Surrogate-model predictions

Compound & Symmetry & System & Method & Remark & Result \\
\hline
diamond-cubic carbon & - & yttrium hopping between interstitial positions, 3+ charge state & ML-predicted r²SCAN & - & migration barrier 2.7 eV \\
β-gallium sesquioxide & #12 & O$_\text{i}$-K$_\text{i}$ & ML-predicted HSE06 & - & binding energy (energy cost of separating the pair) for (K$_\text{i}$–O$_\text{i}$)$^{-1}$ formed from K$_\text{i}^{+1}$ + O$_\text{i}^{-2}$ 1.57 eV \\
4H-carborundum & - & V$_\text{Si}$-P$_\text{C}$ & surrogate HSE06 & - & binding energy (energy cost of separating the pair) for neutral defects 4.29 eV \\
monoclinic ZrO2 & P21/c & Sc on Zr's site next to a vacancy of Zr & ML-predicted HSE06 & - & binding energy (energy cost of separating the pair) for (Sc$_\text{Zr}$–V$_\text{Zr}$)$^{-5}$ formed from Sc$_\text{Zr}^{-1}$ + V$_\text{Zr}^{-4}$ -0.57 eV \\
ZnTe & F-43m & Al on Zn's site next to Zr on Zn's site & surrogate HSE06 & - & binding energy (energy cost of separating the pair) for (Al$_\text{Zn}$–Zr$_\text{Zn}$)$^{+3}$ formed from Al$_\text{Zn}^{+1}$ + Zr$_\text{Zn}^{+2}$ -0.51 eV \\
rutile SnO2 & P42/mnm & Mg on Sn's site next to Si on Sn's site & ML-predicted HSE06 & - & binding energy (energy cost of separating the pair) for (Mg$_\text{Sn}$–Si$_\text{Sn}$)$^{0}$ formed from Mg$_\text{Sn}^{0}$ + Si$_\text{Sn}^{0}$ 0.93 eV \\
α-tin(II) oxide & #129 & V$_\text{O}$-Cl$_\text{O}$ & estimated HSE06 & - & binding energy (energy cost of separating the pair) for (Cl$_\text{O}$–V$_\text{O}$)$^{+1}$ formed from Cl$_\text{O}^{+1}$ + V$_\text{O}^{0}$ 0.25 eV \\
rhombohedral lithium metatantalate & - & antimony hopping between interstitial positions, 5+ charge state & ML-HSE06 & - & migration barrier 3.49 eV \\
beta-trisilicon tetranitride & #176 & Li$_\text{Si}$-In$_\text{Si}$ & estimated HSE06 & shallow levels aren't counted & donor level (+1/0) above E$_v$ 0.3 eV \\
α-aluminum(III) oxide & - & C$_\text{i}$-Sn$_\text{Al}$ & estimated HSE06 & shallow levels aren't counted & double acceptor level (-1/-2) above E$_v$ 6.5 eV \\
2H-WSe2 & P63/mmc & Cl on Se's site next to interstitial Na & surrogate HSE06 & - & binding energy (energy cost of separating the pair) for (Cl$_\text{Se}$–Na$_\text{i}$)$^{+2}$ formed from Cl$_\text{Se}^{+1}$ + Na$_\text{i}^{+1}$ -0.36 eV \\
ordered ferroelectric hafnium zirconate & - & nitrogen hopping between interstitial positions, 1- charge state & ML-predicted r²SCAN & - & migration barrier 0.89 eV \\
hexagonal lanthanum sesquioxide & - & Ni$_\text{i}$-Ca$_\text{La}$ & ML-HSE06 & - & binding energy (energy cost of separating the pair) for (Ca$_\text{La}$–Ni$_\text{i}$)$^{0}$ formed from Ca$_\text{La}^{-1}$ + Ni$_\text{i}^{+1}$ 0.52 eV \\
2H-aluminium nitride & - & Li$_\text{i}$-Si$_\text{Al}$ & estimated HSE06 & shallow levels aren't counted & transition level (+2/0) above E$_v$ 4.53 eV \\
cubic gallium(III) antimonide & - & Cu$_\text{i}$-Cr$_\text{i}$ & ML-HSE06 & - & binding energy (energy cost of separating the pair) for neutral defects 0.34 eV \\
zinc-blende cadmium(II) telluride & - & iodine–vacancy pair moving on the tellurium sublattice, 3+ charge state & ML-r²SCAN & - & migration barrier 1.29 eV \\
zinc-blende gallium monophosphide & - & Cu$_\text{Ga}$-Cd$_\text{Ga}$ & surrogate HSE06 & - & binding energy (energy cost of separating the pair) for (Cd$_\text{Ga}$–Cu$_\text{Ga}$)$^{-1}$ formed from Cd$_\text{Ga}^{-1}$ + Cu$_\text{Ga}^{0}$ 0.17 eV \\
alpha-gallium mononitride & - & Zr$_\text{Ga}$-C$_\text{N}$ & surrogate HSE06 & - & binding energy (energy cost of separating the pair) for (C$_\text{N}$–Zr$_\text{Ga}$)$^{+1}$ formed from C$_\text{N}^{0}$ + Zr$_\text{Ga}^{+1}$ 0.04 eV \\
quartz (silicon(IV) oxide) & #154 & V$_\text{Si}$-Al$_\text{Si}$ & ML-estimated HSE06 & - & binding energy (energy cost of separating the pair) for (Al$_\text{Si}$–V$_\text{Si}$)$^{-1}$ formed from Al$_\text{Si}^{-1}$ + V$_\text{Si}^{0}$ 0.98 eV \\
2H-moly disulfide & - & Mn$_\text{i}$-V$_\text{S}$ & estimated HSE06 & - & binding energy (energy cost of separating the pair) for E$_F$ at midgap 2.33 eV \\
diamond cubic elemental silicon & #227 & Mn$_\text{i}$-Cl$_\text{i}$ & estimated HSE06 & - & binding energy (energy cost of separating the pair) for E$_F$ at the VBM 0.13 eV \\
wurtzite ZnO & P63mc & C on O's site next to S on O's site & ML-HSE06 & - & binding energy (energy cost of separating the pair) for (C$_\text{O}$–S$_\text{O}$)$^{+2}$ formed from C$_\text{O}^{+2}$ + S$_\text{O}^{0}$ 0.9 eV \\
tetragonal SrTiO3 & I4/mcm & Al on Ti's site next to interstitial Li & ML-HSE06 & - & binding energy (energy cost of separating the pair) for (Al$_\text{Ti}$–Li$_\text{i}$)$^{0}$ formed from Al$_\text{Ti}^{-1}$ + Li$_\text{i}^{+1}$ 0.1 eV \\
GaAs & F-43m & Nb migration by the vacancy mechanism, zinc-blende, on Ga's site, paired with a vacancy of Ga, charge -1 & ML-predicted HSE06 & - & migration barrier 2.17 eV \\
orthorhombic yttrium(III) fluoride & - & germanium hopping between interstitial positions, neutral charge state & surrogate HSE06 & - & migration barrier 0.73 eV \\
rutile (titanium(IV) oxide) & - & Sc$_\text{Ti}$-S$_\text{O}$ & surrogate HSE06 & - & binding energy (energy cost of separating the pair) for Fermi level at the host's own trapped hole's level 0.49 eV \\
diamond-cubic germanium & #227 & F$_\text{i}$-Te$_\text{Ge}$ & estimated HSE06 & - & binding energy (energy cost of separating the pair) for E$_F$ at the CBM 0.79 eV \\
Cu2O & Pn-3m & Cd on Cu's site next to S on O's site & ML-HSE06 & - & binding energy (energy cost of separating the pair) for (Cd$_\text{Cu}$–S$_\text{O}$)$^{-1}$ formed from Cd$_\text{Cu}^{-1}$ + S$_\text{O}^{0}$ 0.08 eV \\
h-boron nitride & #194 & Si$_\text{N}$-Be$_\text{B}$ & estimated HSE06 & shallow levels aren't counted & double acceptor level (-1/-2) above E$_v$ 4.04 eV \\
m-hafnium(IV) oxide & - & F$_\text{O}$-B$_\text{Hf}$ & surrogate HSE06 & shallow levels aren't counted & acceptor level (0/-1) above E$_v$ 4.99 eV \\
disilicon dinitride oxide & #36 & Cl$_\text{O}$-B$_\text{Si}$ & ML-predicted HSE06 & shallow levels aren't counted & transition level (0/-2) above E$_v$ 5.7 eV \\
rhombohedral lanthanum aluminium oxide & #167 & Zr$_\text{La}$-Cd$_\text{La}$ & surrogate HSE06 & - & binding energy (energy cost of separating the pair) for (Cd$_\text{La}$–Zr$_\text{La}$)$^{0}$ formed from Cd$_\text{La}^{-1}$ + Zr$_\text{La}^{+1}$ 0.31 eV \\